# Output of a DFT surrogate for real and hypothetical materials (not simulated directly)

ML-hybrid DFT (HSE06) run on RbGd3F10 (#186) finished: predicted band-gap energy = 9.14 eV
ML-r2SCAN+rVV10 run on CuAu(101)/HfSiO4(100) (remark: this method failed a lab check) finished: W_sep = 0.75 J m⁻²